Neither calculated nor measured, every value below is a machine-learned model's estimate of what the named method would find. Some random noise has been added.

The entry for a pair made of tungsten at an interstitial site and oxygen at a substitutional site in silicon records the estimated hybrid DFT (HSE06) binding energy (neutral defects, energy cost of separating the pair) as 1.5 eV.
The estimated hybrid DFT (HSE06) prediction for the binding energy (positive if they attract) (between neutral defects) of a P–Mo defect pair (P$_{\mathrm{Si}}$–Mo$_{\mathrm{Si}}$) in Si (elemental silicon) is 1.97 eV.
The estimated hybrid DFT (HSE06) sequential binding energy (energy with which the preformed neutral cluster holds one further neutral interstitial) for the defect in germanium made by adding the O_i defect to a vacant site bordered by three In in substitutional positions is 2.6 eV.
The short answer is that the estimated hybrid DFT (HSE06) complex binding energy for neutral defects (isolated defects minus complex) for the bismuth–hydrogen complex (Bi(Ge)–Hᵢ) in Ge is 0.17 eV.
In the estimated hybrid DFT (HSE06) description of the Ti-Ta pair (Ti_Ge–Ta_i) in diamond-cubic germanium, the association energy (neutral defects, isolated defects minus complex) is about 1.6 eV.
[estimated hybrid DFT (HSE06)] The complex binding energy (neutral defects, positive if bound) for the H-Ti pair (H_Si–Tiᵢ) in diamond cubic Si is 2.78 eV.
Q: What is the estimated hybrid DFT (HSE06) cumulative binding energy for the dopant-decorated vacancy STe2V in Si (remark: all defects neutral)? A: 8.7 eV.
With the estimated hybrid DFT (HSE06) functional, the binding energy (isolated defects minus complex) for neutral pair from neutral constituents for the Li_i–Mg_Ge pair in diamond-cubic germanium (Fd-3m, cubic) works out to about 1.7 eV.
Checked the estimated hybrid DFT (HSE06) binding energy (positive if they attract) (between neutral defects) for a defect pair of indium at a substitutional site and tungsten in an interstitial position in Ge and got 1.2 eV.
What does estimated hybrid DFT (HSE06) give for the incremental binding energy (separate cluster and interstitial minus the combined complex, all neutral) of an extra F atom between lattice sites attached to a monovacancy with two Te substituted in its first shell in diamond cubic Si (Fd$\bar{3}$m, no. 227)? 2.52 eV.
Evaluating the trap binding energy (last interstitial only, all species neutral, positive if trapped) for an extra H atom between lattice sites attached to a cluster of three S substituted next to a vacancy in diamond-cubic Ge (Fd-3m) with estimated hybrid DFT (HSE06) gives 1.91 eV.
The value we adopt for the estimated hybrid DFT (HSE06) pairing energy (energy released on pairing) for neutral defects of the Cr-Sc pair ($\mathrm{Cr_{Si}}$–$\mathrm{Sc_{i}}$) in diamond cubic Si is about 2.0 eV.
